# Output of a DFT surrogate for real and hypothetical materials (not first-principles results)

Crystal	Space group	Case	Functional	Remark	(0/-1) CTL above the VBM [eV]
monoclinic CoP₂ (cobalt diphosphide)	P2₁/c, no. 14	silicon substitutional on phosphorus (Si_{P})	ML-HSE06 hybrid DFT	further charges may be stable	0.03
tetragonal CaZrV₂O₈	I-4m2, no. 119	cobalt substitutional on zirconium (Co_{Zr})	ML-HSE06 hybrid DFT	further charges may be stable	0.69
orthorhombic ordered Sr₀.₇₅Ca₀.₂₅O	Cmmm, no. 65	lithium substitutional on strontium (Li_{Sr})	ML-r2SCAN with HSE06 band edges	further charges may be stable	0.84
monoclinic Rb₂AuGaH₆	Cm, no. 8	gallium vacancy (V_{Ga})	ML-HSE06 hybrid DFT	further charges may be stable	2.63
orthorhombic Sr₂GeO₄ (strontium orthogermanate)	Fddd, no. 70	aluminum substitutional on germanium (Al_{Ge})	ML-r2SCAN with HSE06 band edges	further charges may be stable	1.94
cubic Ba₆ZrO₈	Fm-3m, no. 225	oxygen interstitial (Oᵢ)	ML-HSE06 hybrid DFT	further charges may be stable	2.08
triclinic NaSc₃Ti₂Sb₂Se₂S₁₀	P-1, no. 2	sulfur antisite on the selenium site (S_{Se})	ML-r2SCAN with HSE06 band edges	further charges may be stable	1.41
monoclinic Sr₂GaGeN	P2₁/m, no. 11	lanthanum substitutional on strontium (La_{Sr})	ML-HSE06 hybrid DFT	further charges may be stable	0.67
monoclinic La₄Al₂O₉	P2₁/c, no. 14	iron substitutional on lanthanum (Fe_{La})	ML-HSE06 hybrid DFT	further charges may be stable	3.06
MnSe2O3	Cc	Se vacancy	ML-DD-RSH-CAM	further charges may be stable	2.61
tetragonal Ti₂Ni₂GaSb	I-42d, no. 122	nitrogen substitutional on antimony (N_{Sb})	ML-HSE06 hybrid DFT	further charges may be stable	0.44
tetragonal ordered Ge₀.₅Si₀.₅O₂	I4₁/amd, no. 141	oxygen vacancy (V_{O})	ML-PBE0	further charges may be stable	5.92
MgZnSe2	Pmn21	Se vacancy	ML-DD-RSH-CAM	further charges may be stable	3.42
Ba3Ag2Te4	C2/m	Ba on Ag's site	ML-HSE06 hybrid DFT	further charges may be stable	1.88
tetragonal Cu₂MgSnTe₄	I-42m, no. 121	copper vacancy (V_{Cu})	ML-r2SCAN+rVV10 with HSE06 band edges	further charges may be stable	0.04
monoclinic BaS₂ (barium disulfide)	C2/c, no. 15	nitrogen substitutional on sulfur (N_{S})	ML-HSE06 hybrid DFT	further charges may be stable	1.94
hexagonal ordered Sr₀.₅Ca₀.₅P	P-62m, no. 189	nitrogen substitutional on phosphorus (N_{P})	ML-r2SCAN+rVV10 with HSE06 band edges	further charges may be stable	0.99
hexagonal BaZrSi₃O₉ (barium zirconium trisilicate)	P-6c2, no. 188	silicon vacancy (V_{Si})	ML-HSE06 hybrid DFT	further charges may be stable	2.49
monoclinic AlICl₆	P2₁, no. 4	selenium substitutional on chlorine (Se_{Cl})	ML-r2SCAN+rVV10 with HSE06 band edges	further charges may be stable	1.90
monoclinic MgAu₂F₈	P2₁/c, no. 14	boron substitutional on magnesium (B_{Mg})	ML-DD-RSH-CAM	further charges may be stable	6.31
monoclinic MgC₂O₂N₂	C2/m, no. 12	oxygen vacancy (V_{O})	ML-r2SCAN with HSE06 band edges	further charges may be stable	4.65
C8H8O2	P21/c	F on O's site	ML-r2SCAN+rVV10 with HSE06 band edges	further charges may be stable	3.65
LuPO4	P3121	interstitial O	ML-r2SCAN with HSE06 band edges	further charges may be stable	3.31
monoclinic C₆H₆NO₆PZn	P2₁/m, no. 11	oxygen vacancy (V_{O})	ML-r2SCAN with HSE06 band edges	further charges may be stable	3.97